These calculated values have been blurred a little, so none is exact

Crystal & System & Functional & (2+/0) thermodynamic transition level above the valence band edge [eV] \\
\hline
baddeleyite-type hafnium(IV) oxide & sulfur replacing oxygen (SO) & approximate HSE06 & 1.98 \\